non-crystalline Ag9Te91 by ML-r²SCAN+rVV10 (remark: a learned potential made the glass) => energy of formation ΔE_f 0.1 eV per atom
non-crystalline 75.8SiO2-17.4P2O5-6.8Al2O3 (mol%) by ML-r²SCAN+rVV10 (remark: a learned potential made the glass) => energy of formation ΔE_f -2.8 eV per atom
non-crystalline 74P2O5-17Ga2O3-9Ta2O5 (mol%) by ML-r²SCAN+rVV10 (remark: a learned potential made the glass) => energy of formation ΔE_f -2.4 eV per atom
non-crystalline Ge38As3Te43Se16 by ML-r²SCAN+rVV10 (remark: a learned potential made the glass) => energy of formation ΔE_f 0.0 eV per atom
amorphous C46H21Si33 at 2.379 g/cm³ by ML-r²SCAN+rVV10 (remark: a learned potential made the glass) => energy of formation ΔE_f 0.1 eV per atom
amorphous Ge40Y25H35 at 2.530 g/cm³ by ML-r²SCAN+rVV10 (remark: a learned potential made the glass) => energy of formation ΔE_f -0.3 eV per atom
non-crystalline 70.1SiO2-24Y2O3-5.8Li2O (mol%) by ML-r²SCAN+rVV10 (remark: a learned potential made the glass) => energy of formation ΔE_f -3.3 eV per atom
non-crystalline Al0.94Sc0.06O0.6N0.6 by ML-r²SCAN+rVV10 (remark: a learned potential made the glass) => energy of formation ΔE_f -2.3 eV per atom
non-crystalline Hf0.81Al0.19O0.762N0.762 by ML-r²SCAN+rVV10 (remark: a learned potential made the glass) => energy of formation ΔE_f -2.6 eV per atom
non-crystalline 58.7Al2O3-41.3ZrO2 (mol%) by ML-r²SCAN+rVV10 (remark: a learned potential made the glass) => energy of formation ΔE_f -3.3 eV per atom
a-Co52Fe36Nb12 by ML-r²SCAN (remark: a learned potential made the glass) => energy of formation ΔE_f 0.1 eV per atom
amorphous Ga39Pt37Zr24 oxynitride with 47% N by ML-r²SCAN+rVV10 (remark: a learned potential made the glass) => energy of formation ΔE_f -1.7 eV per atom
non-crystalline W0.54Lu0.46O2.012N0.199 by ML-r²SCAN+rVV10 (remark: a learned potential made the glass) => energy of formation ΔE_f -2.7 eV per atom
a-Fe86P6Ta4B4 by ML-r²SCAN (remark: a learned potential made the glass) => energy of formation ΔE_f 0.1 eV per atom
amorphous Sb14Ge5S65Se16 by ML-r²SCAN+rVV10 (remark: a learned potential made the glass) => energy of formation ΔE_f 0.0 eV per atom
non-crystalline 30.2Al2O3-40.3TiO2-25.5ZrO2-4Ga2O3 (mol%) by ML-r²SCAN+rVV10 (remark: a learned potential made the glass) => energy of formation ΔE_f -3.3 eV per atom
amorphous Hf55Y26Si12Ta7 oxynitride with 50% N by ML-r²SCAN+rVV10 (remark: a learned potential made the glass) => energy of formation ΔE_f -2.6 eV per atom
non-crystalline Si56N44 (2.952 g/cm3) by ML-r²SCAN+rVV10 (remark: a learned potential made the glass) => energy of formation ΔE_f -0.7 eV per atom
non-crystalline 73.4SiO2-15.8Al2O3-10.8La2O3 (mol%) by ML-r²SCAN+rVV10 (remark: a learned potential made the glass) => energy of formation ΔE_f -3.2 eV per atom
non-crystalline S67Fe26O7 (2.504 g/cm3) by ML-r²SCAN+rVV10 (remark: a learned potential made the glass) => energy of formation ΔE_f -0.3 eV per atom
non-crystalline Sb29As30Te41 by ML-r²SCAN+rVV10 (remark: a learned potential made the glass) => energy of formation ΔE_f 0.1 eV per atom
non-crystalline 80.6SrO-14.7ZrO2-4.7Ta2O5 (mol%) by ML-r²SCAN+rVV10 (remark: a learned potential made the glass) => energy of formation ΔE_f -3.2 eV per atom
amorphous Sb46Ge23S31 by ML-r²SCAN+rVV10 (remark: a learned potential made the glass) => energy of formation ΔE_f 0.0 eV per atom
a-W50Zr43Pb7 by ML-r²SCAN (remark: a learned potential made the glass) => energy of formation ΔE_f 0.3 eV per atom